Estimated by a model fitted to DFT

1. film of hexagonal ZrB2(11-20) on spinel MgSc2S4(100): ML-estimated r²SCAN+rVV10 (remark: this method failed a lab check: work of separation) interfacial work of separation 1.7 J/m²
2. film of cubic CoSi(110) on hexagonal PtSn(10-11): ML-estimated r²SCAN+rVV10 interfacial work of separation 2.6 J/m²
3. film of orthorhombic V3B4(001) on hexagonal Ti(10-10): ML-estimated r²SCAN+rVV10 interfacial work of separation 5.3 J/m²
4. Fm-3m Ir(111) on P3121 BaZnO2(0001): ML-estimated r²SCAN+rVV10 (remark: this method failed a lab check: work of separation) interfacial work of separation 1.3 J/m²
5. film of fcc Cu(111) on hexagonal Na3P(10-10): ML-estimated r²SCAN+rVV10 (remark: this method failed a lab check: work of separation) interfacial work of separation 0.9 J/m²
6. film of rhombohedral Y2C(10-14) on chalcopyrite CaGeN2(110): ML-estimated r²SCAN+rVV10 (remark: this method failed a lab check: work of separation) interfacial work of separation 2.6 J/m²
7. film of tetragonal ZnSiAs2(100) on tetragonal Sr2ZnN2(001): ML-estimated r²SCAN+rVV10 interfacial work of separation 0.6 J/m²
8. Fd-3m LiZn(110) on I4/mcm Mo5Si3(101): ML-estimated r²SCAN+rVV10 interfacial work of separation 2.7 J/m²
9. film of cubic PtSn2(111) on fluorite-type PrH2(111): ML-estimated r²SCAN+rVV10 interfacial work of separation 1.3 J/m²
10. film of cubic LuS(100) on antiperovskite Sr3BiN(110): ML-estimated r²SCAN+rVV10 (remark: this method failed a lab check: work of separation) interfacial work of separation 0.5 J/m²
11. P63/mmc Mo2GaC(10-12) on Pnma TlF3(010): ML-estimated r²SCAN+rVV10 (remark: this method failed a lab check: work of separation) interfacial work of separation 3 J/m²
12. film of hexagonal LaZn5(10-10) on hexagonal TiSe(10-10): ML-estimated r²SCAN+rVV10 interfacial work of separation 1.3 J/m²
13. film of β-In2S3(001) on cubic Rb3AuO(100): ML-estimated r²SCAN+rVV10 interfacial work of separation 0.8 J/m²
14. film of D03 LaMg3(111) on hexagonal Ti(10-10): ML-estimated r²SCAN+rVV10 interfacial work of separation 2.8 J/m²
15. Pm-3m TbMg(111) on Pm-3m YMg(110): ML-estimated r²SCAN+rVV10 interfacial work of separation 1.8 J/m²
16. film of TiSi2(010) (Cmcm) on orthorhombic Ag2O3(010): ML-estimated r²SCAN+rVV10 (remark: this method failed a lab check: work of separation) interfacial work of separation 9.4 J/m²